Estimated by a model fitted to DFT

| Formula | Method | Remark | W_sep [J m-2] |
|---|---|---|---|
| I4/mcm Fe2B(001) on Pm-3m FeRh(111) | ML-predicted r2SCAN+rVV10 | - | 4.61 |
| Fd-3m HfMo2(110) on Fd-3m Ca2Nb2O7(110) | ML-predicted r2SCAN+rVV10 | this method failed a lab check: work of separation | 2.11 |
| Ni₃P(110) on MgCu₂(110) | ML-predicted r2SCAN+rVV10 | - | 3.01 |
| PbZrO₃(001) on AlAs(110) | ML-predicted r2SCAN+rVV10 | - | 1.26 |
| PrCd(111) on Al₂TiO₅(010) | ML-predicted r2SCAN+rVV10 | this method failed a lab check: work of separation | 1.28 |
| Ir(001) on TeO2(101) (paratellurite structure) | ML-predicted r2SCAN+rVV10 | this method failed a lab check: a work of adhesion's change between two substrates | 1.49 |
| TaSi₂(101̄0) on Cu(111) | ML-predicted r2SCAN+rVV10 | - | 3.03 |
| trigonal La₂O₃(011̄1) on SrF₂(111) | ML-predicted r2SCAN+rVV10 | - | 0.87 |
| PtSn(101̄1) on Pb(111) | ML-predicted r2SCAN+rVV10 | - | 1.91 |
| Nb(110) on Be(0001) | ML-predicted r2SCAN+rVV10 | - | 4.03 |
| Sr₂TiO₄(001) on NdSe₂(100) | ML-predicted r2SCAN+rVV10 | - | 0.57 |
| R-3m KPrO2(10-14) on R3c LiTaO3(11-20) | ML-predicted r2SCAN+rVV10 | - | 1.06 |